Estimated by a model fitted to DFT

{"compound": "MgO (magnesium monoxide)", "system": "Te_O-Hᵢ pair", "method": "ML-estimated HSE", "complex binding energy (positive if bound) for Te_O²⁺ + Hᵢ⁺ ⇌ (Te_O–Hᵢ)³⁺ [eV]": -0.28}
{"compound": "4H-carborundum", "space_group": "P6₃mc", "system": "B_Si-N_Si pair", "method": "ML-HSE", "complex binding energy (positive if bound) for B_Si⁻ + N_Si⁰ ⇌ (B_Si–N_Si)⁻ [eV]": 0.27}